Li2TlPSe4 in I-42m | ML-r2SCAN+rVV10 | electron effective mass m*: 0.49 m_0
C₁₂H₈CoI₄O₂ in Ima2, no. 46 | ML-r2SCAN+rVV10 | electron effective mass m*: 11.0 m_0
ordered Sr₀.₈Ca₀.₂TiO₃ in I4mm, no. 107 | ML-r²SCAN | electron effective mass m*: 0.70 m_0
Ba₃Be₂O₄Cl₂ in I4/mmm, no. 139 | ML-r²SCAN | electron effective mass m*: 0.60 m_0
SrLaGeRuO₆ in Pc, no. 7 | ML-r2SCAN+U | electron effective mass m*: 7.6 m_0
Tl₃MnO₄ in P6₃, no. 173 | ML-r²SCAN | electron effective mass m*: 1.56 m_0
CoCrBr₆ in C2, no. 5 | ML-r2SCAN+U+rVV10 | electron effective mass m*: 3.6 m_0
HgPbP₁₄ in C2, no. 5 | ML-r²SCAN | electron effective mass m*: 0.81 m_0
C₃₂H₂₄Tc₂O₂ in C2, no. 5 | ML-r2SCAN+rVV10 | electron effective mass m*: 11.2 m_0
LiBa₂ThS₆ in P2₁/c, no. 14 | ML-r²SCAN | electron effective mass m*: 0.96 m_0
Cs₃Al₃XeBr₁₄ in P4̄3m, no. 215 | ML-r2SCAN+rVV10 | electron effective mass m*: 4.1 m_0
ordered Rb₀.₅Li₀.₅BH₄ in R3̄m, no. 166 | ML-r²SCAN | electron effective mass m*: 0.71 m_0